Estimates for ideal, clean interfaces

{"compound": "film of orthorhombic FeAl3Si2(110) on cubic YZn(110)", "method": "surrogate r2SCAN+rVV10", "work of separation per unit area [J m-2]": 2.52}
{"compound": "iridium(111)–B-terminated niobium diboride (0001) interface", "method": "surrogate r2SCAN+rVV10", "remark": "this method has passed no lab check, and failed one on pairs that react", "interface separation energy [J m-2]": 4.48}
{"compound": "film of rutile ruthenium dioxide (100) on hexagonal niobium gallium carbide (0001)", "method": "surrogate r2SCAN+rVV10", "work of separation per unit area [J m-2]": 4.97}
{"compound": "Fm-3m Co2MnSi(110) on P4/mmm TaRu(101)", "method": "surrogate r2SCAN+rVV10", "work of separation per unit area [J m-2]": 4.44}